Estimates for ideal, clean interfaces

| Crystal | Method | Remark | Ideal work of separation [J/m2] |
|---|---|---|---|
| Ni(111) on LaAlO3(10−10) (rhombohedral perovskite structure) | surrogate r²SCAN+rVV10 | this method failed a lab check: a work of adhesion's change between two substrates | 1.34 |
| Pd(100)/Ir2Si(001) interface | surrogate r²SCAN+rVV10 | - | 3.72 |
| RbAlF4(100)/Ag3PS4(010) interface | surrogate r²SCAN+rVV10 | - | 0.32 |
| Ni(111)/Co2B(101) interface | surrogate r²SCAN+rVV10 | - | 3.73 |
| I4/mcm W2B(101) on Fd-3m LaRu2(110) | surrogate r²SCAN+rVV10 | - | 5.59 |
| YPd3(111)/MoN(11-20) interface | surrogate r²SCAN+rVV10 | - | 3.48 |
| Cmcm ScGe(010) on Pmmn RuB2(100) | surrogate r²SCAN+rVV10 | - | 2.63 |
| Sr4As2O(001)/SrSi6N8(100) interface | surrogate r²SCAN+rVV10 | - | 2.04 |